Machine-learning estimates, not calculations

R-3m Pt2Te3(0001) on Pm-3m ScPd3(110) was studied in surrogate r2SCAN+rVV10, where its work of separation per unit area equals 1.7 J/m².

the tetragonal LaCuOSe(102)/cubic TiPtGe(110) interface was studied in surrogate r2SCAN+rVV10, where its work of separation per unit area equals 1.8 J/m².